| Compound | Symmetry | Theory | Estimated E_gap [eV] |
|---|---|---|---|
| Ti₄AgZn₅ | P4/mmm | ML-DFT-r2SCAN | 0.00 |